Estimated by a model fitted to DFT

crystal	symmetry	system	theory	rate-limiting migration barrier [eV]
HfO2	P21/c	migration of interstitial selenium, monoclinic, charge -2	ML-r2SCAN	2.03